Surrogate-model predictions for known or invented materials (not simulated directly):

orthorhombic Cd$_{2}$Ga$_{2}$O$_{5}$ (space group Pbca, orthorhombic) / ML-r2SCAN+U / average linear thermal expansion coefficient at 300 K: 6.4 ppm/K
tetragonal BaMgSiZn$_{2}$ (space group P4mm, tetragonal) / ML-r²SCAN / bulk modulus B$_{0}$: 48.8 GPa
cubic TiN(100)/hexagonal Hf(0001) interface / ML-r2SCAN+rVV10 (remark: this method failed a lab check) / work of separation W$_{sep}$: 3.10 J/m^2
orthorhombic Cu$_{2}$K$_{4}$STe$_{2}$ (space group Pbcn, orthorhombic) / ML-r²SCAN / effective hole mass: 2.69 mₑ
tetragonal O$_{2}$Sr (space group I4/mmm, tetragonal), substitutional N impurity at the O site / an ML model of the study of a defect (r2SCAN, against HSE06's band edges) (remark: further charges may be stable) / defect formation energy E$_{f}$ (E$_{F}$ at midgap, most favorable chemical potentials): 2.85 eV
orthorhombic BaPtSe$_{3}$ (space group Pnma, orthorhombic) / ML-r2SCAN and r2SCAN+rVV10 / low-frequency dielectric constant: 17.1
Ti3W2Si3 (space group P63/mcm), (10-10) surface / ML-r²SCAN / work function: 4.83 eV
tetragonal InGaSb$_{2}$(100) [zincblende (110)]/cubic NaBr(110) heterojunction / ML-r2SCAN+rVV10 with HSE06 band edges / valence-band offset (film minus the substrate): 3.42 eV
trigonal C$_{3}$Mo$_{2}$S$_{2}$Ti$_{2}$ (space group P$\bar{3}$m1, trigonal) / ML-r2SCAN+rVV10 / E$_{f}$: -0.86 eV per atom
trigonal MgCl$_{2}$(0001)/rock-salt TbN(100) heterojunction / ML-r2SCAN+rVV10 with HSE06 band edges (remark: 4f levels left out) / valence-band offset (film minus the substrate): -5.57 eV
orthorhombic B$_{2}$O$_{4}$Pb (space group Pccn, orthorhombic) / ML-r2SCANh (remark: without LO-TO splitting) / highest-frequency Γ mode without LO–TO splitting: 1359 cm-1
tetragonal Ag2HgSnTe4 (space group I-4), neutral tellurium vacancy, Te-rich conditions / ML-r2SCAN+rVV10 / defect formation energy: 1.45 eV
monoclinic As$_{4}$CoNi$_{2}$ (space group C2/m, monoclinic), (101) face / ML-r²SCAN / surface energy γ: 0.91 J/m^2
hexagonal AgPbPr (space group P6$_{3}$mc, hexagonal) / ML-r²SCAN / intrinsic resistivity at 300 K: 43.7 μΩ·cm
β-Al$_{1.25}$In$_{0.5}$Ga$_{0.25}$O$_{3}$/β-Ga$_{1.25}$Al$_{0.75}$O$_{3}$ heterojunction (substrate: β-Rh$_{1.5}$Ga$_{0.5}$O$_{3}$(010)) / an ML model of a dielectric-dependent hybrid+SOC (remark: this method failed a lab check) / valence-band offset (first layer minus the second layer): -0.15 eV
crystalline Al$_{3}$Ag/ZrO$_{2}$, with 7 interfacial O atoms per nm² / ML-r²SCAN (remark: a learned potential made the glass; this method failed a lab check) / EWF: 3.51 eV
CuPd(110) on LaOBr(001) (matlockite structure) / ML-r2SCAN+rVV10 with HSE06 band edges / electron Schottky barrier: 1.63 eV
rhombohedral GeNi$_{3}$O$_{5}$ (space group R$\bar{3}$m, rhombohedral), (0001) face, from the bulk band edges / ML-r2SCAN+U+rVV10 / ionization energy: 5.04 eV
I-42d SiO2(001) on Ibam SiSe2(110) / ML-r2SCAN+rVV10 with HSE06 band edges / valence-band offset (film minus the substrate): -2.99 eV
Cu2NiGe (space group Pmmn), Ge migration by the interstitial mechanism, path: the easiest / ML-r2SCAN on a learned potential's paths / migration barrier: 0.45 eV
rhombohedral ordered MgTe$_{0.25}$Se$_{0.75}$ (space group R3m, rhombohedral), antisite Se on the Mg sublattice, growth conditions giving the lowest defect formation energy / ML-r2SCAN+rVV10 with HSE06 band edges (remark: further charges may be stable) / formation energy for E$_{F}$ in the middle of the band gap: 2.82 eV
trigonal Mg$_{24}$O$_{36}$Ru$_{5}$V (space group P$\bar{3}$, trigonal) / ML-r2SCAN, with HSE06's ε∞ / low-frequency dielectric constant: 12.4
amorphous SiO$_{2}$–HfO$_{2}$ dielectric stack whose polonium oxide interlayer contains 10.9×10¹⁴ cations per square centimetre / ML-r²SCAN (remark: a learned potential made the glass; this method failed a lab check; the HfO2 is largely crystalline) / gate threshold voltage shift: -0.844 V
orthorhombic CuGa$_{2}$Hf$_{4}$O$_{12}$ (space group Cmmm, orthorhombic) / ML-HSE / predicted band-gap energy: 3.38 eV
triclinic Cs$_{3}$GaLa$_{4}$O$_{27}$Se$_{6}$ (space group P$\bar{1}$, triclinic) / ML-r²SCAN / effective hole mass: 20.7 mₑ
Cu3RuSi4 (space group Imm2) / ML-r²SCAN / intrinsic resistivity at 300 K: 26.4 μΩ·cm
amorphous Si87Al13 oxynitride with 18% N / ML-r²SCAN (remark: a learned potential made the glass) / formation energy E$_{f}$: -2.52 eV per atom
monoclinic Ge$_{2}$Sb$_{3}$Sn (space group C2/m, monoclinic) / ML-r²SCAN / predicted band-gap energy: 0.20 eV
ScAg$_{4}$/AlGaN$_{2}$(000$\bar{1}$) contact / ML-r2SCAN with HSE06 band edges (remark: this method failed a lab check) / electron Schottky barrier: 1.76 eV
hexagonal Nb$_{4}$AlC$_{3}$(0001)/orthorhombic GeTe(100) interface / ML-r2SCAN+rVV10 with HSE06 band edges (remark: this method failed a lab check) / electron Schottky barrier: 0.04 eV
1L MoTe$_{2}$ in contact with Ag(100) / ML-r2SCAN+rVV10 / unrelaxed separation energy per unit area: 0.79 J/m^2
triclinic GaN$_{6}$Ta$_{3}$ (space group P1, triclinic) / ML-r²SCAN / effective hole mass: 1.58 mₑ